Estimates for ideal, clean interfaces

estimated r²SCAN+rVV10 predicts that I4/mcm CoSn2(101) on I4/mcm Hf2Ge(101) has a work of separation (WoS) of 3.02 J/m².

estimated r²SCAN+rVV10 predicts that ThSe$_2$ (101) on top of InPS$_4$ (100) has a work of separation (WoS) of 0.42 J/m².